Source of all values: a machine-learned model estimating the named method's output, not calculations or measurements. Some random noise has been added.

In ML-HSE, the E_bind for neutral defects (isolated defects minus complex) associated with the gallium-manganese pair (Ga_Ge–Mn_i) in zinc-blende Si0.5Ge0.5 (F-43m, ordered alloy phase) is about 1.60 eV.
The binding energy E_b (neutral pair from neutral constituents, positive if bound) that ML-HSE assigns to the F(Ge)–Niᵢ center in zinc-blende Si₀.₅Ge₀.₅ (F-43m, compositionally ordered alloy) is 3.00 eV.
In ML-HSE, the binding energy of the complex (positive means attraction) for neutral pair from neutral constituents associated with the $\mathrm{Ag_{i}}$–$\mathrm{O_{i}}$ pair in diamond cubic Si is about 0.10 eV.
Here the pairing energy for neutral pair from neutral constituents (energy released on pairing) for Be on Ga's site next to Li on Ga's site in CuAu-I ordered InGaAs2 (P-4m2, an ordered alloy) is given by ML-HSE as 0.4 eV.
Applied to interstitial Co next to interstitial H in rutile GeO2 (P42/mnm), ML-HSE gives the association energy (positive if bound) for neutral defects as -0.1 eV.
Note that the ML-r²SCAN relaxed work of adhesion for rock salt-type LiF(001) covered first with 3/4 ML of fluorine and then with Al(001) (remark: not checked against measurements) is 0.4 J m-2.
Checked the ML-r²SCAN work of separation for an overlayer of CuZn(110) on rock salt-type MgO(110) with 6.7e14 oxygen atoms per square centimetre at the buried interface (remark: not checked against measurements) and got 2.5 J m-2.
The total cluster binding energy for a single In2SeV defect in germanium (remark: all defects neutral), according to ML-HSE, is 4.30 eV.
In this work, the dopant segregation energy (best interface site relative to the semiconductor interior, negative if the interface is preferred) for interstitial boron at the plane of contact between Be and Si(110) (remark: an idealized interface) at the ML-r²SCAN level is -3.1 eV.
We consider tungsten-site barium paired with sulfur-site bromine (BaW–BrS) in 2H-WS2 (P63/mmc, hexagonal), for which the ML-HSE E_bind (positive if bound) for neutral pair from neutral constituents is 1.3 eV.
For Al on Si's site next to Ca on Ge's site in zinc-blende SiGe (F-43m, an ordered alloy), ML-HSE gives the binding energy of the complex for neutral defects (positive if bound) as about 1.11 eV.
The relaxed work of separation obtained with ML-r2SCAN+rVV10 for Ru(0001) on MnP-type IrSi(011) with 7.0 atoms of nitrogen per square nanometre trapped beneath the film (remark: this method has passed no lab check, and failed one on pairs that react) is 2.2 J m-2.
The ML-HSE functional places the binding energy (positive if they attract) (between neutral defects) for the Al(i)–Pd(Al) complex in corundum (Al2O3) at 3.85 eV.
The ML-r2SCAN+rVV10 result for the interfacial work of separation of Mn5Si3-type Ti$_{5}$Si$_{3}$(10$\bar{1}$0) covered first with nitrogen impurities at 8.6e14 cm⁻² and then with Ag(111) (remark: this method has passed no lab check, and failed one on pairs that react) is 1.5 J m-2.
The ML-r²SCAN number for the energy of segregation (dopant at the optimal interface site minus dopant in the semiconductor) of the Li_i defect at the Si(111) face beneath a layer of ScNiSi (relaxed from COD 1523283) (remark: an idealized interface) is about 0.16 eV.
